cubic Bi₄Ir₆O₁₉ [I23, No. 197], (110) slab by ML-RPBE -> adsorption energy of atomic nitrogen at the GGA-RPBE level 0.61 eV
LaSn₃(100)/BiOBr(001) stack by ML-r²SCAN+rVV10 with HSE06 band edges (remark: this method failed a lab check) -> ΦBn -0.62 eV
HfAlGa2 [Pm-3m] by ML-r2SCAN meta-GGA -> electron-phonon resistivity at 300 K 12.6 μΩ·cm
tetragonal Y₁₁Sn₆Pd₄Rh [P4, No. 75] by ML-r2SCAN meta-GGA -> electron-phonon resistivity at 300 K 78 μΩ·cm
monoclinic SrCa₃Zn₂PdO₇ [P2₁/m, No. 11] by ML-HSE06 hybrid DFT -> estimated bandgap 2.79 eV
Pnnm Zr2Se(010) on Pbcm TlF(100) by ML-r²SCAN+rVV10 (remark: this method failed a lab check) -> separation work 0.86 J m-2
In₀.₆₈₇₅Ga₀.₃₁₂₅As₀.₅₆₂₅P₀.₄₃₇₅/In₀.₅Al₀.₁₂₅Ga₀.₃₇₅As interface, (001) orientation, at the in-plane lattice constant of InP by ML-HSE06+SOC (remark: this method failed a lab check) -> conduction-band offset (In₀.₅Al₀.₁₂₅Ga₀.₃₇₅As minus In₀.₆₈₇₅Ga₀.₃₁₂₅As₀.₅₆₂₅P₀.₄₃₇₅) 0.01 eV
orthorhombic GeBi₂TeS₆ [Pmn2₁, No. 31] by ML-r2SCAN meta-GGA -> mean κ_lat at 300 K with no phonon–isotope scattering (r2SCAN phonon BTE) 0.85 W/m·K